Approximate values: calculated results with some random noise added.

For the shift of the electron barrier of the Se impurity occupying Si site 4 in the amorphous Ti0.50Si0.50 contact film on Si (sample 10, neighbouring atoms: 5 Ti and 2 Si), approximate r2SCAN (VASP, relaxed) yields about -0.10 eV.
As for Ga_Si at the a-Ti0.50(Si,Ge)0.50/Si0.5Ge0.5 contact (sample 13, plane 3, site 2, neighbours: 1 Ge, 3 Si), the shift of the electron barrier with approximate HSE06+SOC comes out at about 0.30 eV.
We consider sulfur incorporated interstitially in an amorphous Ti0.50(Si,Ge)0.50 film contacting Si0.5Ge0.5 (site 3 of sample 3, with 3 titanium, 3 germanium and 1 silicon neighbors), for which the approximate r2SCAN (VASP, relaxed) shift of the electron barrier is 0.0 eV.
Estimated shift of the electron barrier for As in a void of the film (site 3, with 1 Ti and 6 Si as neighbours) at a contact of amorphous Ti0.50Si0.50 on Si, wide sample 2 (approximate HSE06+SOC): 0.0 eV.
The approximate r2SCAN (VASP, relaxed) value of the shift of the electron barrier for substitutional As on Ge site 5 (2 Ti, 2 Ge and 2 Si neighbors) in the amorphous Ti0.50(Si,Ge)0.50 contact film on Si0.5Ge0.5 (sample 11) is -0.02 eV.
Density functional theory with approximate r2SCAN (VASP, relaxed) puts the shift of the electron barrier for P for Si in plane 1 (site 3, with 2 Ti, 1 Ge and 2 Si as neighbours) at a contact of amorphous Ti0.50(Si,Ge)0.50 on Si0.5Ge0.5, sample 16 at -0.1 eV.
For substitutional B at the Ge site with 6 Ti and 2 Si neighbours (site 11) in the amorphous layer of the a-Ti0.50(Si,Ge)0.50/Si0.5Ge0.5 contact (sample 10), the shift of the electron barrier at the approximate HSE06+SOC level of theory is about 0.11 eV.
Entry for As for Ge in the film (site 6, with 5 Ti and 2 Si as neighbours) at a contact of amorphous Ti0.50(Si,Ge)0.50 on Si0.5Ge0.5, sample 6: approximate HSE06 (VASP, unrelaxed, k points: 2) shift of the electron barrier = -0.04 eV.
Based on approximate r2SCAN (VASP, relaxed), the shift of the electron barrier for B for Si in the film (site 8, with 7 Ti and 1 Si as neighbours) at a contact of amorphous Ti0.50Si0.50 on Si, sample 1 is estimated at about 0.14 eV.
If approximate HSE06+SOC is used for P for Si in the film (site 7, with 7 Ti and 2 Si as neighbours) at a contact of amorphous Ti0.50Si0.50 on Si, sample 17, the resulting shift of the electron barrier is 0.1 eV.
The approximate r2SCAN (VASP, relaxed) shift of the electron barrier for sample 17 of the Si0.5Ge0.5/amorphous Ti0.50(Si,Ge)0.50 junction with Si replaced by C at site 1 of plane 1 (neighbour shell of 1 Ti, 1 Ge and 3 Si) is 0.18 eV.
